Values estimated by a neural network for materials that may not exist.

Q: What does ML-r2SCAN+U give for Na₃YMn₃O₃(AsO₄)₃ in P6₃/m?
A: The formation energy per atom is -2.10 eV/atom.

Q: What does ML-DFT (r2SCAN) give for intermetallic GdCo$_4$Sn$_6$ in I-42m?
A: The formation energy per atom is -0.13 eV/atom.

Q: What does ML-DFT (r2SCAN) give for In17Al18BiP36 in Pm?
A: The formation energy per atom is -0.50 eV/atom.

Task: estimate the ML-DFT (r2SCAN) result for intermetallic MgIn$_2$Cu$_2$Pd$_6$ in P1.
Answer: formation energy per atom -0.43 eV/atom

Q: What does ML-DFT (r2SCAN) give for Zr4Sc16In7Ga in P-3m1?
A: The formation energy per atom is -0.38 eV/atom.

Q: What does ML-DFT (r2SCAN) give for Na$_3$CaB$_6$C$_6$ in P312?
A: The formation energy per atom is -0.20 eV/atom.

Task: estimate the ML-r2SCAN+U result for LiCaMnF$_6$ (lithium calcium manganese fluoride) in C2/c.
Answer: formation energy per atom -3.37 eV/atom

Task: estimate the ML-r2SCAN+U result for Li$_3$Ni$_4$CrO$_8$ (lithium nickel chromium oxide) in C2/m.
Answer: formation energy per atom -1.65 eV/atom

Task: estimate the ML-DFT (r2SCAN) result for Pr2Hf2MgSn2 in R-3m.
Answer: formation energy per atom -0.45 eV/atom

Q: What does ML-DFT (r2SCAN) give for ZrSc$_2$Mn$_7$Si$_4$ (zirconium scandium manganese silicide) in R3m?
A: The formation energy per atom is -0.44 eV/atom.

Q: What does ML-DFT (r2SCAN) give for Al$_2$As$_2$Te$_5$ in P-3m1?
A: The formation energy per atom is -0.16 eV/atom.

Q: What does ML-r2SCAN+rVV10 give for FrBi$_2$Cl$_7$ (francium bismuth chloride) in Cmmm?
A: The formation energy per atom is -1.42 eV/atom.

Q: What does ML-DFT (r2SCAN) give for K$_3$Cu$_2$HP$_4$O$_{14}$ in P-1?
A: The formation energy per atom is -2.11 eV/atom.

Task: estimate the ML-DFT (r2SCAN) result for Ti$_{15}$In$_5$SiN$_8$ in P2/m.
Answer: formation energy per atom -1.28 eV/atom

Q: What does ML-DFT (r2SCAN) give for Ca2ReAlAg2 in P-3m1?
A: The formation energy per atom is -0.07 eV/atom.

Task: estimate the ML-r2SCAN+U result for Ba$_3$Sc$_2$SeO$_9$ in P-6m2.
Answer: formation energy per atom -2.87 eV/atom

Q: What does ML-DFT (r2SCAN) give for Dy5Pt2S2 in Cmce?
A: The formation energy per atom is -1.60 eV/atom.

Task: estimate the ML-HSEsol result for GdSc$_{18}$B$_5$N$_{24}$ in P1.
Answer: formation energy per atom -1.83 eV/atom

Task: estimate the ML-DFT (r2SCAN) result for CsRbSr3Ti4O11F2 in P-1.
Answer: formation energy per atom -3.31 eV/atom

Task: estimate the ML-DFT (r2SCAN) result for Na$_2$FeI$_2$Br$_2$ in P-3.
Answer: formation energy per atom -1.16 eV/atom

Q: What does ML-DFT (r2SCAN) give for RbAlH$_2$ (rubidium aluminum hydride) in Cmcm?
A: The formation energy per atom is -0.26 eV/atom.

Task: estimate the ML-DFT (r2SCAN) result for Li$_3$Cu$_4$Sb$_4$ (lithium copper antimonide) in P-3m1.
Answer: formation energy per atom -0.25 eV/atom

Q: What does ML-DFT (r2SCAN) give for Ca$_5$Pa$_2$B$_5$As$_3$O$_{25}$ in C2/c?
A: The formation energy per atom is -2.79 eV/atom.

Task: estimate the ML-r2SCAN+rVV10 result for La3Ag4Te6N4 in Cmme.
Answer: formation energy per atom -0.76 eV/atom